* B$_{0.55}$Si$_{0.45}$O$_{x}$N$_{y}$ glass (N/(N+O) = 0.5): ML-r2SCAN+rVV10 (remark: a learned potential made the glass) energy of formation from the elements -1.77 eV atom⁻¹
* GeO$_{2}$-TeO$_{2}$-B$_{2}$O$_{3}$-Nb$_{2}$O$_{5}$ glass (22.6 mol% TeO$_{2}$, 10.2 mol% B$_{2}$O$_{3}$ and 2.8 mol% Nb$_{2}$O$_{5}$, balance GeO$_{2}$): ML-r2SCAN+rVV10 (remark: a learned potential made the glass) energy of formation from the elements -1.77 eV atom⁻¹
* amorphous Mo74N26: ML-r²SCAN (remark: a learned potential made the glass) energy of formation from the elements -0.01 eV atom⁻¹
* non-crystalline Al$_{28}$Pt$_{12}$W$_{60}$: ML-r²SCAN (remark: a learned potential made the glass) energy of formation from the elements 0.10 eV atom⁻¹
* amorphous Mg39Si30Al26B5 oxide: ML-r2SCAN+rVV10 (remark: a learned potential made the glass) energy of formation from the elements -3.03 eV atom⁻¹
* In$_{2}$O$_{3}$-WO$_{3}$-MgO-Ga$_{2}$O$_{3}$ glass (25.8 mol% WO$_{3}$, 12.9 mol% MgO and 4.8 mol% Ga$_{2}$O$_{3}$, balance In$_{2}$O$_{3}$): ML-r2SCAN+rVV10 (remark: a learned potential made the glass) energy of formation from the elements -1.97 eV atom⁻¹
* amorphous Zr75Nb25 oxide: ML-r2SCAN+rVV10 (remark: a learned potential made the glass) energy of formation from the elements -3.44 eV atom⁻¹
* Ta$_{0.81}$Hf$_{0.12}$La$_{0.07}$O$_{2.37}$ glass: ML-r2SCAN+rVV10 (remark: a learned potential made the glass) energy of formation from the elements -3.16 eV atom⁻¹
* B$_{66}$H$_{9}$N$_{16}$Ta$_{9}$ glass (ρ = 2.322 g/cm³): ML-r2SCAN+rVV10 (remark: a learned potential made the glass) energy of formation from the elements -0.27 eV atom⁻¹
* amorphous Ni54K46 oxynitride with 16% N: ML-r2SCAN+rVV10 (remark: a learned potential made the glass) energy of formation from the elements -1.15 eV atom⁻¹
* Si$_{0.5}$B$_{0.27}$C$_{0.23}$ glass (ρ = 2.308 g/cm³): ML-r2SCAN+rVV10 (remark: a learned potential made the glass) energy of formation from the elements 0.33 eV atom⁻¹
* non-crystalline Al$_{10}$Co$_{43}$Fe$_{32}$Nb$_{15}$: ML-r²SCAN (remark: a learned potential made the glass) energy of formation from the elements 0.02 eV atom⁻¹
* amorphous Y33Hf27Ga28P12 oxide: ML-r2SCAN+rVV10 (remark: a learned potential made the glass) energy of formation from the elements -3.20 eV atom⁻¹
* amorphous Si73Sr27 oxide: ML-r2SCAN+rVV10 (remark: a learned potential made the glass) energy of formation from the elements -3.09 eV atom⁻¹
* melt-quenched amorphous Al₀.₈₅Ge₀.₀₉Ti₀.₀₆Ox: ML-r2SCAN+rVV10 (remark: a learned potential made the glass) energy of formation from the elements -3.08 eV atom⁻¹
* TiO$_{2}$-GeO$_{2}$-Ta$_{2}$O$_{5}$ glass (43.2 mol% GeO$_{2}$ and 5.3 mol% Ta$_{2}$O$_{5}$, balance TiO$_{2}$): ML-r2SCAN+rVV10 (remark: a learned potential made the glass) energy of formation from the elements -2.61 eV atom⁻¹